Estimates, from a fitted model

Columns: ML-estimated bandgap [eV]; ML-estimated static dielectric constant ε(0); ML-estimated bulk modulus [gigapascals]; ML-estimated point of fusion [K]
NdY2ClO4 (No. 123), 4.6 14.5 90 2142
SCd(OH)4·H2O, 5.4 6.4 27.1 590
NdErW2O9, 3.9 15.6 133 1788
In0.25Al0.75N, 4.0 9.7 181 2280
Ba3TlSe4Cl, 2.1 14.1 32.1 1328
tellurium dichloride, 2.3 8.9 14.9 481
Li2La2Nb2O9, 4.1 32.3 106 1762
Cd0.49Hg0.51Se, 0.70 15.5 52 1185
Mg2Ge0.75Si0.25 (No. 225), 0.70 21.4 54 1348
BaEuCuSe3 (Cmcm), 1.5 14.2 46.9 1391
Ge0.27Sn0.73S, 1.3 27.1 36.5 960
Ge0.68Sn0.32O2, 4.1 12.8 206 1652
Na2V4O11, 1.2 11.3 56 1066
K3Mg5ScSi3S14, 3.3 8.8 35.4 1323
SmNbS4, 1.6 19.5 80 1578
Ga1.7Cu0.3S2.6, 2.6 9.1 57 1381